{"compound": "Ba3Hf on amorphous Al2O3", "method": "ML-r2SCAN meta-GGA", "remark": "a learned potential made the glass", "rigid work of separation [J/m²]": 2.52}
{"compound": "hafnium oxide with a Tl3Co metal gate", "method": "ML-r2SCAN meta-GGA", "remark": "a learned potential made the glass", "rigid work of separation [J/m²]": 0.35}
{"compound": "zirconia with a Ru3Ta metal gate", "method": "ML-r2SCAN meta-GGA", "remark": "a learned potential made the glass", "rigid work of separation [J/m²]": 2.58}
{"compound": "crystalline Ti3Ir on amorphous SiO2", "method": "ML-r2SCAN meta-GGA", "remark": "a learned potential made the glass", "rigid work of separation [J/m²]": 3.26}
{"compound": "Al3Zn on amorphous SiO2", "method": "ML-r2SCAN meta-GGA", "remark": "a learned potential made the glass", "rigid work of separation [J/m²]": 0.77}
{"compound": "alumina with a Pd3Ta metal gate, with 7 interfacial O atoms per nm²", "method": "ML-r2SCAN meta-GGA", "remark": "a learned potential made the glass", "rigid work of separation [J/m²]": 2.58}
{"compound": "alumina with a ruthenium aluminide metal gate", "method": "ML-r2SCAN meta-GGA", "remark": "a learned potential made the glass", "rigid work of separation [J/m²]": 1.94}
{"compound": "silica with a crystalline HfWC2 metal gate", "method": "ML-r2SCAN meta-GGA", "remark": "a learned potential made the glass", "rigid work of separation [J/m²]": 1.08}
{"compound": "zirconia with a largely disordered Al3Ir metal gate, with 2 interfacial O atoms per nm²", "method": "ML-r2SCAN meta-GGA", "remark": "a learned potential made the glass", "rigid work of separation [J/m²]": 3.45}
{"compound": "hafnium silicate with a crystalline W3ZrN4 metal gate", "method": "ML-r2SCAN meta-GGA", "remark": "a learned potential made the glass", "rigid work of separation [J/m²]": 0.90}
{"compound": "LaSb on amorphous HfO2", "method": "ML-r2SCAN meta-GGA", "remark": "a learned potential made the glass", "rigid work of separation [J/m²]": 2.03}
{"compound": "crystalline HfTaN2 on amorphous HfO2 with 2 O/nm² between them", "method": "ML-r2SCAN meta-GGA", "remark": "a learned potential made the glass", "rigid work of separation [J/m²]": 3.08}